At the ML-r2SCAN+rVV10 level, non-crystalline Al0.88Mg0.12O0.576N0.576 (remark: a learned potential made the glass) shows an E-modulus of 190 GPa. According to ML-r2SCAN+rVV10, amorphous N91Al9 oxide (remark: a learned potential made the glass) has an E-modulus of 38.1 GPa. According to ML-r2SCAN+rVV10, non-crystalline 66.7Ta2O5-18.5Y2O3-14.8WO3 (mol%) (remark: a learned potential made the glass) has an E-modulus of 86 GPa. According to ML-r2SCAN+rVV10, amorphous Cr64N24Si12 at 2.199 g/cm³ (remark: a learned potential made the glass) has an E-modulus of 169 GPa. According to ML-r²SCAN, a-Fe72B10Ga18 (remark: a learned potential made the glass; the modulus is about 15% above a fully relaxed glass's) has an E-modulus of 135 GPa. According to ML-r2SCAN+rVV10, amorphous C80H20 at 2.521 g/cm³ (remark: a learned potential made the glass) has an E-modulus of 395 GPa. At the ML-r2SCAN+rVV10 level, non-crystalline Si0.94Al0.06O1.09N0.587 (remark: a learned potential made the glass) shows an E-modulus of 131 GPa. At the ML-r2SCAN+rVV10 level, non-crystalline Sb19Se43Te38 (remark: a learned potential made the glass) shows an E-modulus of 19.0 GPa. At the ML-r2SCAN+rVV10 level, non-crystalline Ta0.62Si0.38O1.623N0.458 (remark: a learned potential made the glass) shows an E-modulus of 103 GPa. According to ML-r2SCAN+rVV10, non-crystalline Mg0.67Al0.33O0.583N0.388 (remark: a learned potential made the glass) has an E-modulus of 141 GPa. At the ML-r²SCAN level, a-Nb58Mo16B21C5 (remark: a learned potential made the glass; the modulus is about 15% above a fully relaxed glass's) shows an E-modulus of 182 GPa. According to ML-r2SCAN+rVV10, amorphous Zr12Hf31S30As27 (remark: a learned potential made the glass) has an E-modulus of 89 GPa.